ML estimates for known or invented materials:

| compound | symmetry | system | functional | remark | result |
|---|---|---|---|---|---|
| Si0.96875Ge0.03125/AlAs0.9375P0.0625 on Ge0.9Sn0.1(001) | - | - | ML-HSE06 + spin-orbit coupling | this method failed a lab check | conduction-band offset (second layer minus the first layer) 0.69 eV |
| BaS | P-62m | neutral S vacancy, S-rich | ML-r²SCAN+rVV10 | - | defect formation energy 4.88 eV |
| Na3Cd4VS8 | No. 81 | - | ML-r²SCAN+rVV10 | - | modulus of rigidity (G) 8.4 GPa |
| HfRh in contact with Cd2SeTe(001) | - | - | ML-DFT-r2SCAN | - | interface energy 0.20 J m-2 |
| FeAu3As | I4/mmm | - | ML-DFT-r2SCAN | - | E_f 0.10 eV/atom |
| Mg2U2PdAu | No. 194 | (0001) surface | ML-DFT-r2SCAN | - | specific surface energy 1.13 J m-2 |
| Li11ZrAs5 | No. 8 | substitutional nitrogen on the arsenic site | ML-r²SCAN with HSE06 band edges | further charges may be stable | (0/-) thermodynamic transition level above the valence band edge 1.37 eV |
| AlGaN (Al fraction 0.25)/ZnO heterojunction, strained to GaN (0001) | - | - | ML-HSE06 + spin-orbit coupling | this method failed a lab check | valence-band offset (first layer minus the second layer) -0.27 eV |